Surrogate-model predictions

estimated HSE06 run on wurtzite AlN [P63mc], Si atom occupying an Al site beside As on the N site (remark: shallow levels aren't counted) finished: ε(+3/+2) above the valence band maximum = 0.07 eV
surrogate hybrid DFT (HSE06) run on hexagonal BN, pair made of an arsenic-on-nitrogen substitution and interstitial vanadium finished: binding energy of the complex (positive means attraction) for EF at midgap = 1.37 eV
ML-estimated HSE06 run on SiGe, ordered as zinc blende (the real alloy is random), Na occupying one Si site immediately neighbouring substitutional P on the Si site finished: binding energy, neutral complex from neutral partners = 1.38 eV
ML-HSE06 run on α-Al2O3, S at an O site beside N in place of one O atom (remark: shallow levels aren't counted) finished: 0/-1 level below the conduction band minimum = 4.78 eV
estimated r2SCAN run on Si, B_i in charge state +3, diamond-cubic finished: kinetic barrier to long-range diffusion = 0.41 eV
surrogate HSE06 run on bixbyite In2O3, Li_i defect in the first coordination shell of one Co atom in an interstitial position (remark: shallow levels aren't counted) finished: position of the +3/+2 level above the VBM = 1.59 eV
ML-predicted hybrid DFT (HSE06) run on zincblende gallium monoarsenide [F4̄3m], vanadium interstitial defect paired with a copper interstitial defect finished: binding energy of the complex (energy cost of separating the pair) for n-type limit, EF = Ec = 0.78 eV
ML-HSE06 run on monoclinic ZrO2, interstitial Cr atom directly beside a single C atom replacing Zr (remark: shallow levels aren't counted) finished: energy of the -2/-3 transition above the valence band top = 4.58 eV
ML-estimated HSE06 run on CuAu-type InGaAs2, interstitial Cu beside substitutional Mo on the Ga sublattice, an ordered alloy (remark: shallow levels aren't counted) finished: +2/+1 level relative to the VBM = 0.17 eV
ML-estimated HSE06 run on cubic Sc2O3 [Ia-3], Cu atom at an interstitial site beside substitutional F on the O sublattice finished: E_B (neutral) = 1.29 eV
surrogate HSE06 run on zinc-blende InP, Nb substituting for In beside N at a P site (remark: shallow levels aren't counted) finished: thermodynamic charge transition level (+1/0) from the valence band = 0.82 eV
ML-predicted HSE06 run on zinc-blende AlAs, nearest-neighbor pair of substitutional titanium on the aluminum sublattice and manganese substituting for aluminum (remark: shallow levels aren't counted) finished: energy of the +1/0 transition above the valence band top = 0.58 eV
ML-predicted r2SCAN run on GaSb [F-43m], diffusing Br interstitials, q = -1, zinc-blende finished: kinetic barrier to long-range diffusion = 1.01 eV
ML-predicted HSE06 run on HfZrO4 [Pc], nearest-neighbor pair of sulfur on the oxygen site and a C_Hf substitution, an ordered alloy (remark: shallow levels aren't counted) finished: -2/-4 thermodynamic level below the CBM = 0.57 eV
estimated HSE06 run on baddeleyite-type HfO2, In on Hf's site next to interstitial O (remark: shallow levels aren't counted) finished: ε(-1/-3) referenced to the valence band edge = 2.7 eV
ML-estimated HSE06 run on rutile TiO2, nearest-neighbor pair of Sn on the Ti site and Ni replacing a Ti atom finished: defect-pair binding energy for Ni_Ti(-2) + Sn_Ti(0) → Ni_Ti–Sn_Ti(-2) = -0.05 eV
ML-estimated HSE06 run on beta-Si3N4, Fe on Si's site next to interstitial Be (remark: shallow levels aren't counted) finished: transition level above valence band (+1/0) = 2.33 eV
ML-estimated HSE06 run on litharge-type SnO, Cu_i-Fe_i complex (remark: shallow levels aren't counted) finished: position of the +2/+1 level above the VBM = 0.33 eV
ML-HSE06 run on cubic Y2O3, Cu replacing an Y atom next to a H interstitial finished: binding energy (Fermi level at mid-gap) = 1.45 eV
ML-predicted HSE06 run on α-quartz SiO2, nearest-neighbor pair of scandium replacing a silicon atom and carbon in place of one oxygen atom finished: association energy for C_O(+2) + Sc_Si(-1) → C_O–Sc_Si(+1) = 3.95 eV
ML-predicted r2SCAN run on rutile SnO2, Si on interstitial sites with charge +2 finished: hopping barrier for long-range diffusion = 1.23 eV
surrogate r2SCAN run on CoSi2 [Fm-3m], F_Si–V_Si pair, fluorite-type finished: activation energy for migration = 1.45 eV
ML-HSE06 run on InGaZnO4 [P2/m], Be_In substitutional defect in the first coordination shell of the Li-on-Zn substitution, an ordered alloy finished: association energy for Be_In(+1) + Li_Zn(+1) → Be_In–Li_Zn(+2) = 0.47 eV
ML-HSE06 run on rhombohedral perovskite LaAlO3, Be on Al's site next to Mg on La's site finished: binding energy for all-neutral constituents = 0.72 eV